According to ML-r2SCAN+U, ZnBaF4 (No. 2) has a bulk modulus B_0 of 59 GPa.
According to ML-r2SCAN, the Ta2B/H-terminated diamond (001) contact has a γ_int of 3.4 J/m^2.
At the ML-r2SCAN level, the interface between AlBa and a-HfSiO4 (remark: a learned potential made the glass) shows an unrelaxed W_ad of 2.0 J/m^2.
According to ML-r2SCAN, ordered K0.75Li0.25LuTe0.25S1.75 (No. 12) has an effective mass of holes of 0.8 m₀.
According to ML-r2SCAN, Mg4HfN4 (I4mm) has an effective mass of holes of 1.4 m₀.
At the ML-r2SCAN+rVV10 level, a (100)-oriented NH4BH4 surface (No. 28) shows a VBM depth below vacuum of 7.2 eV.
According to an ML model of a dielectric-dependent hybrid + SOC, β-Al1.25In0.5Ga0.25O3/β-Al1.25Ga0.75O3 on β-Al1.25Ga0.75O3(010) (remark: this method failed a lab check) has a CBM of the second layer relative to the first layer of 1.1 eV.
According to ML-r2SCAN+U, ZnCrTiP3O12 (No. 161) has an effective mass of holes of 5 m₀.
At the ML-HSE06 + SOC level, the ZnTe/InAsSb (Sb fraction 0.0625) heterojunction, pseudomorphic on ZnTe(001) (remark: this method failed a lab check) shows a VBM of the first layer relative to the second layer of -0.2 eV.
At the ML-r2SCAN level, CuPd6Zr (No. 123) shows a formation energy from the elements of -0.5 eV per atom.
At the ML-r2SCAN level, a (010)-oriented Ag4PdLa surface (No. 63) shows a work function φ of 3.9 eV.
At the ML-r2SCAN level, Mn2ScO6 (P42/mnm) shows a formation energy from the elements of -2.3 eV per atom.
According to ML-r2SCAN+rVV10 with HSE06 band edges, a cubic ScPdSb (100)/cubic CdTe (100) heterostructure has a VBM of the film relative to the substrate of 1.3 eV.
At the ML-r2SCAN level, Zr3Ge3Ru6WO26 (No. 164) shows an estimated bandgap of 0.0 eV.
According to ML-r2SCAN, GaMnMoC (No. 186) has a plasma energy ħω_p of 3.1 eV.
According to ML-r2SCAN+rVV10 with HSE06 band edges, the monolayer arsenene/VN (100) interface (remark: this method failed a lab check) has an n-type Schottky barrier of 0.3 eV.